{"formula": "Ru4Ni3PtSi16", "sg": "P4/mmm", "xc": "ML-r2SCAN, quasi-harmonic to first order", "mean linear thermal expansion coefficient at 300 K from r2SCAN [ppm/°C]": 8.1}
{"formula": "CsSc3O5 (010) surface", "sg": "Amm2", "xc": "ML-r²SCAN", "ionisation energy [eV]": 3.47}
{"formula": "Au2GeLa", "sg": "R-3m", "xc": "ML-r²SCAN", "formation energy from the elements [eV atom⁻¹]": -0.66}
{"formula": "glassy GeSbS (atomic ratio Ge:Sb:S = 44:10:46)", "xc": "ML-r2SCAN+rVV10", "remark": "a learned potential made the glass", "Young modulus [GPa]": 33.9}
{"formula": "Cs3In3Bi4O12", "sg": "P-3m1", "xc": "ML-r²SCAN", "hole effective mass [m0]": 7.1}
{"formula": "HfCl4", "sg": "P2/c", "xc": "ML-r2SCAN and r2SCAN+rVV10", "electronic contribution to the dielectric constant": 3.15}
{"formula": "NdCoAl4 (010) surface", "sg": "Pmm2", "xc": "ML-r²SCAN", "work function [eV]": 3.98}
{"formula": "AlGaAs (62.5% Al)–AlAsP (68.75% P) heterointerface (substrate: AlAs0.25P0.75(001))", "xc": "ML-HSE06 + spin-orbit coupling", "remark": "this method failed a lab check", "band offset CBM(AlAs0.3125P0.6875) − CBM(Al0.625Ga0.375As) [eV]": -0.32}